Predictions of a model fitted to DFT (not simulated directly)

[ML-DFT (r2SCAN)] YScAu4Ru2 in R-3m: interband ε2 at 3 eV = 13
[ML-r2SCAN+rVV10] monoclinic Ni2Bi12Pt3Rh in Cm, monoclinic: interband ε2 at 3 eV = 16
[ML-DFT (r2SCAN)] rhombohedral Ba2GaFe6Cu2N3 in R-3m, rhombohedral: interband ε2 at 3 eV = 11
[ML-DFT (r2SCAN)] monoclinic Mn2Zn3Ga in C2/m, monoclinic: interband ε2 at 3 eV = 16
[ML-DFT (r2SCAN)] SrBi(BO3)2 in C2/c: interband ε2 at 3 eV = 0.9
[ML-DFT (r2SCAN)] tetragonal BaLu2In2 in I4/mmm, tetragonal: interband ε2 at 3 eV = 9
[ML-DFT (r2SCAN)] hexagonal Mg2AuAl3 in P6_3/mmc, hexagonal: interband ε2 at 3 eV = 14
[ML-DFT (r2SCAN)] tetragonal LaDySc25Rh3Au6 in P4mm, tetragonal: interband ε2 at 3 eV = 10
[ML-r2SCAN+rVV10] K2Tl2CoSb2As in Pmm2: interband ε2 at 3 eV = 12
[ML-DFT (r2SCAN)] orthorhombic Y2CuSe in Cmcm, orthorhombic: interband ε2 at 3 eV = 4.5
[ML-DFT (r2SCAN)] monoclinic LaY2TaN4 in P2/m, monoclinic: interband ε2 at 3 eV = 3.3
[ML-DFT (r2SCAN)] Sr2AuZn3Ge4 in P-4m2: interband ε2 at 3 eV = 17
[ML-DFT (r2SCAN)] tetragonal Ca2NiMg3Ga4 in P-4m2, tetragonal: interband ε2 at 3 eV = 10
[ML-DFT (r2SCAN)] orthorhombic NiCe2Se2 in Ibam, orthorhombic: interband ε2 at 3 eV = 6.9
[ML-DFT (r2SCAN)] Y2RuO in Fm-3m: interband ε2 at 3 eV = 9
[ML-DFT (r2SCAN)] rhombohedral Ca3MgRh8 in R3m, rhombohedral: interband ε2 at 3 eV = 10
[ML-DFT (r2SCAN)] Fe8Zn2Ta in C2/m: interband ε2 at 3 eV = 16
[ML-DFT (r2SCAN)] orthorhombic La3SnSi in Cmmm, orthorhombic: interband ε2 at 3 eV = 12
[ML-DFT (r2SCAN)] orthorhombic Ba3MgV4Hg3Ru5 in Amm2, orthorhombic: interband ε2 at 3 eV = 16
[ML-DFT (r2SCAN)] Sc5SiSb4 in Cmcm: interband ε2 at 3 eV = 14
[ML-DFT (r2SCAN)] tetragonal In5Ga4PdAu3N in P4_2/nmc, tetragonal: interband ε2 at 3 eV = 12
[ML-DFT (r2SCAN)] Y5Fe2In in I4/mcm: interband ε2 at 3 eV = 10
[ML-DFT (r2SCAN)] orthorhombic ordered Ta0.5Nb1.5WCr3 in Immm, orthorhombic: interband ε2 at 3 eV = 26
[ML-DFT (r2SCAN)] CaPd6As4 in P-6m2: interband ε2 at 3 eV = 10
[ML-DFT (r2SCAN)] tetragonal SrLaGa2Ru in P4/mmm, tetragonal: interband ε2 at 3 eV = 13
[ML-DFT (r2SCAN)] orthorhombic Ca2Co2PbC in Immm, orthorhombic: interband ε2 at 3 eV = 10
[ML-DFT (r2SCAN)] hexagonal Ti6RuTe2 in P-62m, hexagonal: interband ε2 at 3 eV = 18
[ML-r2SCAN+rVV10] Ba4SbSe7 in P-4m2: interband ε2 at 3 eV = 1.9
[ML-DFT (r2SCAN)] tetragonal Mo2Rh3V in P4/mmm, tetragonal: interband ε2 at 3 eV = 27
[ML-r2SCAN+rVV10] orthorhombic Sc17Sb2As3S15 in Pmmn, orthorhombic: interband ε2 at 3 eV = 5.7
[ML-r2SCAN+rVV10] tetragonal TaTi2NbGe3Te2As7 in P-4m2, tetragonal: interband ε2 at 3 eV = 21
[ML-DFT (r2SCAN)] TaWNi6 in Pmm2: interband ε2 at 3 eV = 27